Surrogate-model predictions

[surrogate HSE06] 4H-CSi, Ga-vacancy pair (Ga_C–V_C): complex binding energy (Ga_C^-1 + V_C^0 → (Ga_C–V_C)^-1, positive = bound) = 1.5 eV